Estimates from a network trained on simulations (not simulated directly)

With ML-DFT (r2SCAN), we obtain for PuFeAl4 (Pmma) a bulk modulus B0 of 91 GPa.
With ML-DFT (r2SCAN), we obtain for NaLiInF5 (Cc) an effective mass of electrons of 0.69 m_0.